Surrogate-model predictions

P-6m2 MoP(10-10) on Fm-3m ZrN(100) was studied in surrogate r2SCAN+rVV10, where its work of separation equals 2.98 J m⁻². Within surrogate r2SCAN+rVV10, a BiS2 (10-1)/AgLaOS (102) stack is found to have a work of separation of 1.08 J m⁻². an YH2 (110)/LaNbO4 (010) stack was studied in surrogate r2SCAN+rVV10 (remark: this method failed a lab check: work of separation), where its work of separation equals 1.38 J m⁻². Within surrogate r2SCAN+rVV10, an AlInN2 (100) [wurtzite (11-20)]/SrZnO2 (001) stack is found to have a work of separation of 2.49 J m⁻².